Output of a DFT surrogate

Compound, Space group, Case, Theory, Remark, Transition level above valence band (0/-1) [eV]
BaTe₂S, "P1, no. 1", point defect N_{S}, ML-HSE06 hybrid DFT, further charges may be stable, 0.6
ordered InAs₀.₇₅P₀.₂₅, "P4̄3m, no. 215", point defect P_{In}, ML-r²SCAN with HSE06 band edges, further charges may be stable, 1.1
Ca₃TeO₆ (calcium orthotellurate), "P2₁/c, no. 14", point defect Li_{Ca}, ML-r²SCAN with HSE06 band edges, further charges may be stable, 1.3
La₂SO₁₀W₂, "C2/c, no. 15", point defect N_{O}, ML-HSE06 hybrid DFT, further charges may be stable, 1.1
SnCr₂Ag₂S₆, "C2/m, no. 12", point defect Cr_{Ag}, ML-DD-RSH-CAM, further charges may be stable, 2.4
Sm₂Nd₄O₉, "C2/m, no. 12", point defect N_{O}, ML-DD-RSH-CAM, further charges may be stable; 4f levels left out, 3.1
Ga₃Cu₃Te₄Se₂, "C2, no. 5", point defect N_{Se}, ML-r²SCAN+rVV10 with HSE06 band edges, further charges may be stable, 0.0
AgSrP, "P6₃/mmc, no. 194", point defect O_{P}, ML-HSE06 hybrid DFT, further charges may be stable, 0.5
ZnCd₂MgTe₄, "I4̄, no. 82", point defect Li_{Cd}, ML-r²SCAN+rVV10 with HSE06 band edges, further charges may be stable, 0.1
ZnSb, Pbca, Sn on Sb's site, ML-DD-RSH-CAM, further charges may be stable, 0.0
Ca₂NF (calcium nitride fluoride), "Fd3̄m, no. 227", point defect C_{N}, ML-HSE06 hybrid DFT, further charges may be stable, 2.1
Cu2SnGeTe2S2, C2, Cu vacancy, ML-HSE06 hybrid DFT, further charges may be stable, 0.0